{"formula": "In3RhS6", "sg": "R-3", "xc": "ML-r²SCAN", "longitudinal speed of sound [km s⁻¹]": 4.92}
{"formula": "HfFeMnSi2", "sg": "I-4m2", "xc": "ML-r²SCAN", "longitudinal speed of sound [km s⁻¹]": 5.75}
{"formula": "intermetallic Y2Rh6Sn", "sg": "No. 12", "xc": "ML-r²SCAN", "longitudinal speed of sound [km s⁻¹]": 5.00}
{"formula": "La6ZrFeGe2", "sg": "P4mm", "xc": "ML-r²SCAN", "longitudinal speed of sound [km s⁻¹]": 3.44}
{"formula": "Ba2TiV4In6F24", "sg": "No. 2", "xc": "ML-r2SCAN+U", "longitudinal speed of sound [km s⁻¹]": 3.64}
{"formula": "Y6NiTe3Se2", "sg": "No. 12", "xc": "ML-r2SCAN+rVV10", "longitudinal speed of sound [km s⁻¹]": 4.48}
{"formula": "intermetallic CoAl4", "sg": "No. 87", "xc": "ML-r²SCAN", "longitudinal speed of sound [km s⁻¹]": 7.13}
{"formula": "intermetallic CaPdZnSn2", "sg": "No. 119", "xc": "ML-r²SCAN", "longitudinal speed of sound [km s⁻¹]": 3.75}
{"formula": "Sc2ZrGe5Te", "sg": "Pmmn", "xc": "ML-r²SCAN", "longitudinal speed of sound [km s⁻¹]": 5.05}
{"formula": "intermetallic Ti2TaW", "sg": "No. 225", "xc": "ML-r²SCAN", "longitudinal speed of sound [km s⁻¹]": 4.35}
{"formula": "Nb3SiN", "sg": "No. 63", "xc": "ML-r²SCAN", "longitudinal speed of sound [km s⁻¹]": 7.30}
{"formula": "V3Sb(PO4)6", "sg": "No. 146", "xc": "ML-r²SCAN", "longitudinal speed of sound [km s⁻¹]": 6.25}
{"formula": "SrMnWO6 (strontium manganese tungsten oxide)", "sg": "No. 13", "xc": "ML-r²SCAN", "longitudinal speed of sound [km s⁻¹]": 5.44}
{"formula": "Li2ZrCr2Pt", "sg": "Pmmm", "xc": "ML-r²SCAN", "longitudinal speed of sound [km s⁻¹]": 4.53}
{"formula": "HfSc9VGa2Pd4", "sg": "No. 123", "xc": "ML-r²SCAN", "longitudinal speed of sound [km s⁻¹]": 5.01}
{"formula": "intermetallic Ba2Ag2Ga3", "sg": "No. 12", "xc": "ML-r²SCAN", "longitudinal speed of sound [km s⁻¹]": 3.13}